Ti15VO24 (P1), (1-10) surface
functional: ML-r²SCAN
WF: 3.27 eV

tetragonal Rb2UO4 (rubidium uranate) (I4/mmm), O diffusion via vacancies, ion charge: -2, path: the easiest
functional: ML-HSE06 on a learned potential's paths
Em: 0.63 eV

V-doped Rh at 600 K
functional: ML-r²SCAN
ΔG_seg (bulk → GB): -0.13 eV

amorphous aluminum silicon oxynitride (Al0.91Si0.09O0.618N0.618)
functional: ML-r²SCAN
remark: a learned potential made the glass
static relative permittivity εr: 9.4